formula & theory & remark & mass density [g/cc] \\
\hline
a-Ga19S11Te70 & ML-r2SCAN+rVV10 & a learned potential made the glass & 5.29 \\